ML estimates:

Compound & Space group & Functional & Result \\
\hline
AmSrO4 & Pbcm & ML-r2SCAN & ε_∞ 6.39 \\
Pb4Ca2SrS7 & P1 & ML-r2SCAN & electronic contribution to the dielectric constant from r2SCAN 7.84 \\
CaK2I4 & Pbam & ML-r2SCAN & electronic contribution to the dielectric constant from r2SCAN 3.10 \\
ZnCo2MnO4 & I-42m & ML-r2SCAN+U and HSE06 & ε_∞ 4.36 \\